Rough figures, taken from calculations and perturbed at random

HfO2 (Pca21), vacancy of Hf next to a vacancy of O; approximate DFT-HSE06 (remark: the host may rearrange around v_Hf–v_O(+2); a lower state of v_Hf–v_O(+2) may be missing; the host may rearrange around v_Hf–v_O(+1)); (+/2+) level relative to the valence band maximum 1.41 eV